compound; symmetry; case; theory; remark; result
K2PbO3; Pnma, orthorhombic; oxygen vacancy diffusion, ion charge: -2, path: the easiest; ML-r2SCAN on a learned potential's paths; -; E_mig 0.6 eV
Cu3Ti3O8; P4332, cubic; -; ML-HSE; -; estimated band gap 0.2 eV
amorphous SiO2/HfO2 with a mixed-oxide dipole layer (50% Al, 50% Li); -; -; ML-r²SCAN; "a learned potential made the glass; this method failed a lab check; the HfO2 is largely crystalline"; V_th shift -0.51 V
largely disordered Al3Lu/a-ZrO2 interface; -; -; ML-r²SCAN; "a learned potential made the glass; this method failed a lab check"; effective work function (EWF) 3.6 eV
Ru2TaSb; I4/mmm, tetragonal; neutral ruthenium vacancy defect, Ru-rich chemical potentials; ML-r²SCAN; -; defect formation enthalpy ΔH_f 0.5 eV
Ca2BiAsO6; Cmc21, orthorhombic; -; ML-r²SCAN; -; optical dielectric constant 3.7
MoP on a ZnO(0001) substrate; -; -; ML-r2SCAN with HSE06 band edges; this method failed a lab check; Schottky barrier Φ_n -0.1 eV
Li2BeF4; R-3; -; ML-r²SCAN; -; effective mass of a hole (m*_h) 15 m0